Crystal & Theory & Remark & Hole barrier from the first layer into the second [eV] \\
\hline
InP0.4375Sb0.5625/GaAs on GaSb(001) & ML-HSE06 + spin-orbit coupling & this method failed a lab check & 0.06 \\
Ge0.125Si0.875/Si interface, strained to Ge (001) & ML-HSE06 + spin-orbit coupling & this method failed a lab check & 0.06 \\
Ga0.4375Al0.5625As/AlP0.1875As0.8125 interface, strained to GaAs0.375P0.625 (110) & ML-HSE06 + spin-orbit coupling & this method failed a lab check & 0.39 \\
Ga0.25In0.75P/Ga0.6875Al0.3125Sb interface, strained to GaSb (110) & ML-HSE06 + spin-orbit coupling & this method failed a lab check & -0.65 \\
In0.5625Al0.4375As0.125P0.875/CdS interface, strained to InP (001) & ML-HSE06 + spin-orbit coupling & this method failed a lab check & 0.89 \\
Ga0.0625Al0.9375As/Al0.875Ga0.125As0.5625P0.4375 interface, strained to GaAs (110) & ML-HSE06 + spin-orbit coupling & this method failed a lab check & 0.12 \\
Si0.125Ge0.875/Ge on GaAs(110) & ML-HSE06 + spin-orbit coupling & this method failed a lab check & -0.09 \\
GaAs0.3125Sb0.6875/AlP0.5625Sb0.4375 on AlAs0.125P0.875(001) & ML-HSE06 + spin-orbit coupling & this method failed a lab check & 0.91 \\